Estimated by a model fitted to DFT

Immm Nb₃B₄ (101) on Fd-3m Ge (111) by ML-predicted r2SCAN+rVV10 (remark: this method failed a lab check: work of separation) -> work of separation per unit area 2.92 J m-2
P6₃/mmc Ti (0001) on Imm2 Cu₂GeTe₃ (101) by ML-predicted r2SCAN+rVV10 -> work of separation per unit area 2.61 J m-2